Calculated results with some random noise added

monoclinic HfO2, C_O-H_i pair | approximate HSE06 | transition level above valence band (-1/-3): 5.31 eV
α-Al2O3 [R-3c], nearest-neighbour configuration of an extra O atom between lattice sites and the La-on-Al substitution | approximate HSE06 | 0/-2 level relative to the VBM: 4.02 eV
diamond cubic Si, extra, interstitial Co atom | approximate HSE06 | ε(+1/0) above the valence band maximum: 1.33 eV
4H-carborundum, interstitial H atom next to a vanadium-on-Si substitution | approximate HSE06 hybrid DFT | ε(-1/-2) − E_v: 2.59 eV
hafnon, HfSiO4, La on Hf's site next to a vacancy of O | approximate HSE06 | thermodynamic charge transition level (+2/+1) from the valence band: -0.05 eV
alpha-quartz SiO2 [P3221], Mg_Si-Li_i pair | approximate HSE06 | +1/0 level, VBM-referenced: 1.18 eV
wurtzite AlN, first-neighbour pair formed by Si at a site normally held by Al and the Ti_Al substitutional defect | approximate HSE06 (remark: at or just beyond a band edge in HSE06) | ε(-1/-2) − E_V: 5.71 eV
HfZrO4 [Pc], Mg_Hf-N_O complex, an ordered alloy | approximate HSE06 (remark: the host may rearrange around Mg_Hf–N_O(0)) | +2/0 level relative to the VBM: 1.78 eV
monoclinic Ga2O3, C_O-F_O pair | approximate HSE06 (remark: C_O–F_O(+6) may not be converged; C_O–F_O(+5) may not be converged) | (+6/+5) level measured from the valence band maximum: 0.55 eV
monoclinic ZrO2, F at an interstitial site paired with a single N atom replacing O at nearest-neighbour distance | approximate HSE06 (remark: N_O–F_i(+4) can rearrange into a lower defect; the host may rearrange around N_O–F_i(+4); N_O–F_i(+3) can rearrange into a lower defect; the host may rearrange around N_O–F_i(+3); N_O–F_i can rearrange into a lower defect) | +4/+3 level, VBM-referenced: 0.98 eV
wurtzite GaN, C-on-Ga substitution immediately neighbouring Zn at a site normally held by Ga | approximate HSE06 | +1/0 charge-state transition energy above the VBM: 1.28 eV
bixbyite Sc2O3, nitrogen on the oxygen site beside a F_O substitution | approximate HSE06 (remark: the host may rearrange around F_O–N_O(+5)) | E(+5/+3) − E_VBM: 0.97 eV